Estimates for ideal, clean interfaces

- P4/mmm FePt(100) on Pm-3m HoTl(100): ML-r2SCAN+rVV10 work of separation 4.38 J/m2
- Sb2Te(0001) deposited on PtGe(001): ML-r2SCAN+rVV10 work of separation 0.77 J/m2
- Al(111)/Si-terminated La2SiO5(010) (X1 oxyorthosilicate type): ML-r2SCAN+rVV10 (remark: this method failed a lab check: a work of adhesion's change between two substrates) work of separation 1.04 J/m2
- AgCl(100) deposited on AgLaOS(001): ML-r2SCAN+rVV10 work of separation 1.07 J/m2
- Mo(110)/ZnGa2O4(001) (spinel type): ML-r2SCAN+rVV10 (remark: this method failed a lab check: a work of adhesion's change between two substrates) work of separation 1.8 J/m2
- Cmcm ScGe2(021) on P63/mcm Hf5Ge3(10-10): ML-r2SCAN+rVV10 work of separation 3.26 J/m2
- Fm-3m Ir(110) on Cc Cu2SiSe3(010): ML-r2SCAN+rVV10 (remark: this method failed a lab check: work of separation) work of separation 3.11 J/m2
- Pd(110) deposited on AgCuS(001): ML-r2SCAN+rVV10 (remark: this method failed a lab check: work of separation) work of separation 2.84 J/m2
- PdHg(101) deposited on ScAl3(111): ML-r2SCAN+rVV10 work of separation 2.81 J/m2
- NdBO3(101) deposited on Ca3BiN(100): ML-r2SCAN+rVV10 work of separation 1.25 J/m2
- ScSe(100) deposited on Hf3Te2(001): ML-r2SCAN+rVV10 work of separation 0.61 J/m2
- Al(001)/BaO(001) (rock salt type): ML-r2SCAN+rVV10 (remark: this method failed a lab check: a work of adhesion's change between two substrates) work of separation 1.07 J/m2